Approximate values from a learned model for possibly hypothetical materials (not calculations)

* MoSi2(110)/WS2(0001) junction: ML-r²SCAN+rVV10 (remark: this method failed a lab check) work of interfacial separation 0.65 J m-2
* Ir4Si5(001)/Ge(111) junction, fit 3: ML-r²SCAN+rVV10 (remark: this method failed a lab check) work of interfacial separation 2.35 J m-2
* TiAl3(112)/Si(100) junction, fit 2: ML-r²SCAN+rVV10 (remark: this method failed a lab check) work of interfacial separation 2.34 J m-2
* hexagonal MoTe2(0001)/SiS2(010) junction: ML-r²SCAN+rVV10 (remark: this method failed a lab check) work of interfacial separation 0.22 J m-2
* InN(11-20)/RbH(100) junction: ML-r²SCAN+rVV10 (remark: this method failed a lab check) work of interfacial separation 0.99 J m-2
* Sr2NBr(0001)/Cu2ZnSnSe4(001) junction: ML-r²SCAN+rVV10 (remark: this method failed a lab check) work of interfacial separation 0.37 J m-2
* ScAlN2(010) [wurtzite (10-10)]/cubic ZrO2(110) junction: ML-r²SCAN+rVV10 (remark: this method failed a lab check) work of interfacial separation 2.21 J m-2
* Ge4As2Te7(0001)/PbS(100) junction, fit 2: ML-r²SCAN+rVV10 (remark: this method failed a lab check) work of interfacial separation 0.37 J m-2
* trigonal La2O3(0001)/Nb4O5(201) junction: ML-r²SCAN+rVV10 (remark: this method failed a lab check) work of interfacial separation 1.89 J m-2
* Ni(110)/MgTe(10-10) junction: ML-r²SCAN+rVV10 (remark: this method failed a lab check) work of interfacial separation 1.75 J m-2
* SrMg2Sb2(10-11)/MgTa2O6(100) junction: ML-r²SCAN+rVV10 (remark: this method failed a lab check) work of interfacial separation 0.68 J m-2
* Pnma Sr2Ge(001) on Fm-3m TaN(100): ML-r²SCAN+rVV10 (remark: this method failed a lab check) work of interfacial separation 1.14 J m-2
* P63/mmc C(0001) on P63/mmc InGaO3(10-10): ML-r²SCAN+rVV10 (remark: this method failed a lab check) work of interfacial separation 0.34 J m-2
* FeSe2(101)/SrPdS3(110) [Pm-3m] junction, fit 2: ML-r²SCAN+rVV10 (remark: this method failed a lab check) work of interfacial separation 0.93 J m-2
* Fm-3m Pd(111) on Cmc21 Gd3GaO6(110): ML-r²SCAN+rVV10 (remark: this method failed a lab check) work of interfacial separation 1.33 J m-2
* TaO2(110)/AlAs(111)B junction: ML-r²SCAN+rVV10 (remark: this method failed a lab check) work of interfacial separation 1.25 J m-2
* Fm-3m Rh2P(110) on Fm-3m BaF2(111): ML-r²SCAN+rVV10 (remark: this method failed a lab check) work of interfacial separation 0.66 J m-2
* Mo5Si3(100)/RbCl(100) junction: ML-r²SCAN+rVV10 (remark: this method failed a lab check) work of interfacial separation 0.69 J m-2
* GaAs(111)B/hexagonal MoTe2(0001) junction: ML-r²SCAN+rVV10 (remark: this method failed a lab check) work of interfacial separation 0.39 J m-2
* rhombohedral Al2O3(0001)/Ba5Nb4O15(0001) junction: ML-r²SCAN+rVV10 (remark: this method failed a lab check) work of interfacial separation 1.69 J m-2
* SiC2N4(110)/GeS(001) junction: ML-r²SCAN+rVV10 (remark: this method failed a lab check) work of interfacial separation 0.21 J m-2
* Nb5Te4(110)/SnO2(100) junction: ML-r²SCAN+rVV10 (remark: this method failed a lab check) work of interfacial separation 0.99 J m-2
* Pm-3m SrZrO3(100) on Ccce AuSn4(110): ML-r²SCAN+rVV10 (remark: this method failed a lab check) work of interfacial separation 0.81 J m-2
* Ta(110)/ZnWO4(010) junction: ML-r²SCAN+rVV10 (remark: this method failed a lab check) work of interfacial separation 2.24 J m-2